According to ML-r2SCAN and HSE06, KIrF<sub>5</sub> (C2/c) has a static k value of 4.51.

According to ML-r²SCAN, Mo in Ni at 550 K has a free energy of grain boundary segregation of -0.28 eV.

At the ML-r2SCAN+rVV10 with HSE06 band edges level, R-3m Ca<sub>2</sub>AsI(10-14) on top of R3m GeTe(11-20) shows a valence band offset (Ca<sub>2</sub>AsI relative to GeTe) of -0.58 eV.

At the ML-r2SCAN with hybrid band edges level, a film of a-Mg<sub>0.8</sub>Sc<sub>0.2</sub>O<sub>1.1</sub> on GaN (remark: a learned potential made the glass; this method failed a lab check) shows a conduction band offset (Mg<sub>0.8</sub>Sc<sub>0.2</sub>O<sub>1.1</sub> relative to GaN) of 1.15 eV.

According to ML-r2SCAN+rVV10, amorphous Cu68Al21B11 oxide (remark: a learned potential made the glass) has an energy of formation from the elements of -1.79 eV/atom.

According to ML-r2SCAN with HSE06 band edges, Mg<sub>Sc</sub> in Sc<sub>3</sub>RhS<sub>3</sub>O<sub>3</sub> (Pmmn) (remark: further charges may be stable) has an E(0/-) - E<sub>VBM</sub> of 0.09 eV.

At the ML-HSE06 level, the (112) surface plane of Cs<sub>2</sub>RbUF<sub>8</sub> (I-4m2) (from the bulk band edges) shows an ionization potential of 7.38 eV.

According to ML-r²SCAN, the (111) surface plane of Nb<sub>2</sub>MoPd (Fm-3m) has a surface formation energy of 2.40 J/m^2.

According to ML-r²SCAN, barium in aluminum at 550 K has a free energy of grain boundary segregation of -2.25 eV.

At the ML-r²SCAN level, Zr<sub>2</sub>Mn<sub>12</sub>N<sub>7</sub> (P-6) shows a ΔE<sub>f</sub> of -0.67 eV/atom.

According to ML-DD-RSH-CAM, F on S's site in BaNi2S4 (P21/m) (remark: further charges may be stable) has an E(+/0) - E<sub>VBM</sub> of 0.19 eV.

According to ML-r2SCAN+rVV10 with HSE06 band edges, a P6<sub>3</sub>/mmc Re(0001) contact to I4<sub>1</sub>/a CaWO<sub>4</sub>(101) (remark: this method failed a lab check) has a Schottky barrier Φ<sub>n</sub> of 1.36 eV.

According to ML-r²SCAN, Al<sub>9</sub>Tl<sub>2</sub>In<sub>4</sub>As<sub>15</sub> (P-1) has an estimated energy gap of 0.95 eV.

At the ML-r2SCAN+rVV10 with HSE06 band edges level, monolayer SnSe2 on TaN(100) (remark: this method failed a lab check) shows a Schottky barrier Φ<sub>n</sub> of 0.06 eV.

According to ML-HSE06+SOC, an In<sub>x</sub>Ga<sub>1−x</sub>P (x = 0.5)/GaAs<sub>1−x</sub>P<sub>x</sub> (x = 0.8125) heterostructure (substrate: In<sub>0.5625</sub>Al<sub>0.4375</sub>P(001)) (remark: this method failed a lab check) has a valence band offset (In<sub>0.5</sub>Ga<sub>0.5</sub>P relative to GaAs<sub>0.1875</sub>P<sub>0.8125</sub>) of -0.28 eV.

At the ML-r²SCAN level, the (110) surface plane of SrBe<sub>4</sub>O<sub>5</sub> (Cmm2) (from the bulk band edges) shows an ionization potential of 5.60 eV.